ML estimates for materials that may not exist (not simulated directly):

crystal & symmetry & system & functional & remark & result \\
\hline
monoclinic Zr$_6$Mn$_4$TeSe$_{17}$ & C2/m, monoclinic & - & ML-r2SCAN+rVV10 & - & K$_0$ 34.1 GPa \\
triclinic In$_4$Ge$_2$PdPtS$_{10}$ & P-1, triclinic & - & ML-r2SCAN+rVV10 & - & shear modulus 21.1 GPa \\
rhombohedral Zr$_8$O$_3$N$_2$ & R-3m, rhombohedral & - & ML-DFT (r2SCAN) & - & room-temperature resistivity 119 μΩ-cm \\
ZnO/In0.1875Al0.8125N on GaN(10−10) & - & - & ML-HSE06 + SOC & this method failed a lab check & band offset VBM(ZnO) − VBM(In$_{0.1875}$Al$_{0.8125}$N) 0.37 eV \\
Hf & P63/mmc & dilute Sb solute & ML-DFT (r2SCAN) & - & heat of solution ΔH$_{sol}$ from the pure element -0.86 eV \\
rhombohedral Bi$_3$SbSe$_6$ & R-3m, rhombohedral & bismuth–antimony anti-site defect pair, charge: 0 & ML-r2SCAN+rVV10 & - & antisite pair formation energy (nearby sites) -0.02 eV \\
monoclinic Ca$_3$Ga$_3$Rh & C2/m, monoclinic & - & ML-DFT (r2SCAN) & - & formation energy -0.59 eV/atom \\
cubic Ga$_4$AsP$_3$ & P-43m, cubic & O on the P site ($\mathrm{O_{P}}$), at the allowed chemical potentials that minimize its formation energy & ML-r2SCAN with HSE06 band edges & further charges may be stable & defect formation energy at mid-gap 2.31 eV \\